Estimates from a network trained on simulations for known or invented materials (not simulated directly)

ML-DFT-r2SCAN run on tetragonal C1 Cu1 Sn1 Y2 (No. 123) finished: product of resistivity and electron mean free path along the least favourable axis = 22.5 ×10⁻¹⁶ Ω m²
ML-DFT-r2SCAN run on hexagonal Ca2 Ir5 Rh5 (No. 191) finished: imaginary dielectric function ε_2 (interband only) at 5 eV = 5.80
ML-DFT-r2SCAN run on ZrTiCu10O8 (Pc) finished: J_s = 0.004 T
ML-DFT-r2SCAN run on hexagonal Au6 In9 La2 (No. 191) finished: cohesive energy including spin-orbit coupling = 3.41 eV atom⁻¹